Machine-learning estimates, not calculations

4H-SiC, beryllium incorporated on the silicon sublattice next to potassium at an interstitial site; estimated HSE06; binding energy (positive if they attract) (between neutral defects) 3.97 eV
ZnO, nitrogen incorporated on the oxygen sublattice next to sulfur incorporated on the oxygen sublattice; ML-predicted HSE06 (remark: shallow levels aren't counted); transition level above valence band (0/-1) 1.61 eV
ordered Hf0.5Zr0.5O2 [Pc, No. 7], potassium incorporated on the hafnium sublattice next to a zirconium vacancy, modeled as an ordered alloy; estimated HSE06 (remark: shallow levels aren't counted); transition level above valence band (0/-1) 1.17 eV
h-BN [P63/mmc, No. 194], tantalum incorporated on the boron sublattice next to tungsten incorporated on the boron sublattice; ML-predicted HSE06; binding energy (positive if they attract) (Ta_B(0) + W_B(0) → Ta_B–W_B(0)) 1.53 eV
ZnTe [F-43m], N on Te's site next to Y on Zn's site; surrogate HSE06; binding energy (positive if they attract) (N_Te(-1) + Y_Zn(+1) → N_Te–Y_Zn(0)) 0.85 eV
hexagonal La2O3 [P-3m1, No. 164], molybdenum incorporated on the lanthanum sublattice next to fluorine at an interstitial site; estimated HSE06 (remark: shallow levels aren't counted); transition level below conduction band (-2/-3) 0.46 eV
alpha-quartz SiO2 [P3221, No. 154], beryllium at an interstitial site next to fluorine at an interstitial site; ML-predicted HSE06; binding energy (positive if they attract) (Be_i(+2) + F_i(-1) → Be_i–F_i(+1)) 3.1 eV
rutile GeO2, potassium incorporated on the germanium sublattice next to tantalum incorporated on the germanium sublattice; estimated HSE06 (remark: shallow levels aren't counted); transition level above valence band (0/-1) 1.27 eV
β-Ga2O3, boron incorporated on the gallium sublattice next to hafnium incorporated on the gallium sublattice; ML-HSE06; binding energy (positive if they attract) (between neutral defects) 0.19 eV
anatase TiO2 [I41/amd, No. 141], nitrogen incorporated on the oxygen sublattice next to carbon at an interstitial site; ML-predicted HSE06; binding energy (positive if they attract) (between neutral defects) 2.8 eV
Si, V(Si)-mediated Bi(Si) diffusion, doubly negative; ML-estimated r2SCAN; migration barrier 1.85 eV
Ge, migration of the chromium interstitial, doubly positive; ML-estimated r2SCAN; migration barrier 0.58 eV
beta-Si3N4 [P63/m], Cd on Si's site next to Nb on Si's site; ML-estimated HSE06; binding energy (positive if they attract) (Fermi level at the conduction band's bottom) -0.94 eV
C-type Y2O3, boron incorporated on the yttrium sublattice next to cadmium incorporated on the yttrium sublattice; ML-predicted HSE06; binding energy (positive if they attract) (between neutral defects) 0.82 eV
InGaZnO4 [P2/m, No. 10], calcium incorporated on the gallium sublattice next to calcium incorporated on the indium sublattice, modeled as an ordered alloy; ML-HSE06; binding energy (positive if they attract) (Ca_Ga(+1) + Ca_In(0) → Ca_Ga–Ca_In(+1)) 0.51 eV
CaF2 [Fm-3m], vacancy of F next to interstitial C; ML-HSE06 (remark: shallow levels aren't counted); transition level above valence band (+2/+1) 3.93 eV
C [Fd-3m], P on C's site next to Sc on C's site; ML-estimated HSE06; binding energy (positive if they attract) (between neutral defects) 3.1 eV
MgO, germanium incorporated on the magnesium sublattice next to chromium at an interstitial site; ML-HSE06 (remark: shallow levels aren't counted); transition level above valence band (+5/+4) 1.1 eV
α-Al2O3, indium incorporated on the aluminum sublattice next to manganese at an interstitial site; estimated HSE06 (remark: shallow levels aren't counted); transition level above valence band (+1/0) 5.27 eV
monoclinic HfO2 [P21/c, No. 14], hafnium self-interstitial next to potassium at an interstitial site; ML-HSE06 (remark: shallow levels aren't counted); transition level above valence band (+5/+4) 3.23 eV
2H-MoS2 [P63/mmc, No. 194], zinc incorporated on the molybdenum sublattice next to zinc incorporated on the molybdenum sublattice; estimated HSE06; binding energy (positive if they attract) (Fermi level at mid-gap) 0.44 eV
monoclinic ZrO2 [P21/c, No. 14], copper incorporated on the zirconium sublattice next to strontium incorporated on the zirconium sublattice; ML-HSE06; binding energy (positive if they attract) (Fermi level at the conduction band's bottom) -0.67 eV
2H-WSe2, calcium incorporated on the tungsten sublattice next to sodium at an interstitial site; ML-estimated HSE06; binding energy (positive if they attract) (Fermi level at the conduction band's bottom) 1.23 eV
InP, titanium incorporated on the indium sublattice next to yttrium incorporated on the indium sublattice; ML-estimated HSE06 (remark: shallow levels aren't counted); transition level above valence band (+1/0) 1.05 eV
AlAs, silicon incorporated on the aluminum sublattice next to titanium incorporated on the aluminum sublattice; ML-HSE06; binding energy (positive if they attract) (between neutral defects) 0.58 eV
HfSiO4 [I41/amd, No. 141], manganese incorporated on the silicon sublattice next to chlorine at an interstitial site; surrogate HSE06; binding energy (positive if they attract) (Mn_Si(-3) + Cl_i(-1) → Mn_Si–Cl_i(-4)) 0.2 eV
GaAs [F-43m], Ta migration by the interstitial mechanism, zinc-blende, charge +5; surrogate r2SCAN; migration barrier 2.38 eV
CuAu-I ordered In0.5Ga0.5As [P-4m2, No. 115], tantalum incorporated on the indium sublattice next to titanium incorporated on the gallium sublattice, modeled as an ordered alloy; surrogate HSE06; binding energy (positive if they attract) (Ta_In(+1) + Ti_Ga(+1) → Ta_In–Ti_Ga(+2)) -0.21 eV
sinoite (Si2N2O), indium incorporated on the silicon sublattice next to yttrium incorporated on the silicon sublattice; ML-estimated HSE06; binding energy (positive if they attract) (In_Si(-1) + Y_Si(0) → In_Si–Y_Si(-1)) 0.28 eV
tetragonal SnO, barium incorporated on the tin sublattice next to potassium incorporated on the tin sublattice; ML-predicted HSE06; binding energy (positive if they attract) (Ba_Sn(0) + K_Sn(-1) + h⁺ → Ba_Sn–K_Sn(0)) 0.36 eV
bixbyite In2O3 [Ia-3, No. 206], hafnium incorporated on the indium sublattice next to tungsten incorporated on the indium sublattice; ML-estimated HSE06; binding energy (positive if they attract) (Fermi level at the host's own trapped hole's level) -0.91 eV
tetragonal SrTiO3 [I4/mcm], Ag on Sr's site next to C on Sr's site; ML-estimated HSE06 (remark: shallow levels aren't counted); transition level below conduction band (+3/+2) 2.95 eV